Machine-learning estimates, not calculations

At the surrogate r²SCAN+rVV10 level, Fm-3m ZrC(100) on I4/mmm WSi2(110) shows a separation work of 2.7 J m⁻².
According to surrogate r²SCAN+rVV10, aluminum phosphide (110) [F-43m] with a gold(110) [Fm-3m] overlayer (remark: this method failed a lab check: work of separation) has a separation work of 1.6 J m⁻².
According to surrogate r²SCAN+rVV10, CaGe₂O₅(010) [P-1] with an yttrium disilicide (11-20) [P6/mmm] overlayer (remark: this method failed a lab check: work of separation) has a separation work of 0.8 J m⁻².
According to surrogate r²SCAN+rVV10, NaHoS₂(10-14) [R-3m] with a barium magnesium fluoride (010) [Cmc2₁] overlayer has a separation work of 0.7 J m⁻².
According to surrogate r²SCAN+rVV10, lutetium monosulfide (100) [Fm-3m] with a ScNi₂(100) [Fd-3m] overlayer has a separation work of 2.1 J m⁻².
At the surrogate r²SCAN+rVV10 level, Fm-3m Co(100) on I4/mcm Nb5Si3(110) shows a separation work of 4.4 J m⁻².
At the surrogate r²SCAN+rVV10 level, Hf₃Si₂(111) [P4/mbm] with a Pd₃Te₂(010) [Cmcm] overlayer shows a separation work of 3.1 J m⁻².
According to surrogate r²SCAN+rVV10, boron subarsenide (01-12) [R-3m] with a PrMg₂(111) [Fd-3m] overlayer (remark: this method failed a lab check: work of separation) has a separation work of 2.9 J m⁻².
At the surrogate r²SCAN+rVV10 level, Fm-3m CsF(100) on P42/mnm SnO2(100) shows a separation work of 0.3 J m⁻².
At the surrogate r²SCAN+rVV10 level, P6/mmm ScB2(10-11) on C2/m CuAl(11-2) shows a separation work of 3 J m⁻².
According to surrogate r²SCAN+rVV10, molybdenum phosphide (0001) [P-6m2] with a samarium(0001) [P6₃/mmc] overlayer has a separation work of 4 J m⁻².
At the surrogate r²SCAN+rVV10 level, Im-3m W(110) on I4/mmm Sr4P2O(110) (remark: this method failed a lab check: work of separation) shows a separation work of 0.8 J m⁻².
According to surrogate r²SCAN+rVV10, lithium bromide (100) [Fm-3m] with an iron monosilicide (100) [P2₁3] overlayer has a separation work of 0.6 J m⁻².
At the surrogate r²SCAN+rVV10 level, lithium phosphide (0001) [P6₃/mmc] with a niobium gallium carbide (0001) [P6₃/mmc] overlayer (remark: this method failed a lab check: work of separation) shows a separation work of 1.6 J m⁻².
At the surrogate r²SCAN+rVV10 level, lutetium monosulfide (100) [Fm-3m] with a niobium-germanium(100) [Pm-3n] overlayer shows a separation work of 2.4 J m⁻².
According to surrogate r²SCAN+rVV10, cesium bromide (110) [Pm-3m] with a zinc sulfide (110) [F-43m] overlayer has a separation work of 0.3 J m⁻².